# Neural-network predictions for real and hypothetical materials (not first-principles results)

When a (101)-oriented Al2Rh3V surface [No. 123] is calculated with ML-r²SCAN, the E_ad of H using r²SCAN is -0.84 eV. When a (101)-oriented B12CaSr surface [No. 123] is calculated with an ML model of the study of adsorption in HSE06 (starting from r2SCAN's structures), the E_ads(H) from HSE06 is -1.11 eV. When a (101)-oriented Ba4In3Zn surface [No. 123] is calculated with ML-RPBE, the E_ads(C) from RPBE is 3.38 eV. When the (20-1) surface of Sc5Se8 [C2/m] is calculated with ML-r²SCAN, the E_ads of NH2 (r2SCAN) is -0.09 eV.